Rough figures, taken from calculations and perturbed at random.

The approximate HSE06 functional places the barrier to long-range migration in three dimensions for Al migration by the interstitial mechanism in TiO2 (I41/amd, anatase, charge +3) at 1.20 eV.
The migration barrier E_m in the [0 0 1] direction for the Ta–vacancy pair moving on the Ti sublattice in TiO2 (No. 136, rutile, q = -3), according to approximate HSE06, is 2.15 eV.
Note on the Cr–vacancy pair moving on the W sublattice in W (No. 229, bcc) (remark: The final single points moved r2SCAN's barrier by +0.25 eV, so it depends on the k-points, or on which electronic state a run finds): barrier to long-range migration in three dimensions with approximate r2SCAN is 1.5 eV.
The predicted barrier to long-range migration in three dimensions for W interstitial migration in Y2O3 (No. 206, bixbyite, q = +2, unpaired electrons: 2), using approximate r2SCAN, is about 1.9 eV.
When F interstitial migration in WS2 (No. 194, bulk 2H, q = -1) (remark: r2SCAN's barrier changed by -0.12 eV from the smaller supercell to the larger, so it may not be converged in the cell's size) is treated with approximate r2SCAN, the ΔE_m for migration in the (0 0 1) plane is about 1.56 eV.
What does approximate HSE06 give for the ΔE_m for migration in the (0 0 1) plane of Al interstitial migration in WS2 (No. 194, bulk 2H, q = +1) (remark: r2SCAN's barrier changed by -0.12 eV from the smaller supercell to the larger, so it may not be converged in the cell's size)? 1.1 eV.
The approximate r2SCAN data give the barrier to long-range migration in three dimensions for the C–vacancy pair moving on the O sublattice in GeO2 (No. 152, α-quartz, q = 0, unpaired electrons: 2) as 2.82 eV.
The barrier to long-range migration in three dimensions obtained with approximate HSE06 for P interstitial migration in Cu2O (No. 224, cuprite, q = +1) (remark: At the highest saddle the closed shell isn't the lowest electronic state) is 0.89 eV.
Evaluating the migration barrier E_m in the [0 0 1] direction for Cl migration by the interstitial mechanism in Si2N2O (Cmc21, orthorhombic, charge -1) with approximate r2SCAN gives 0.6 eV.
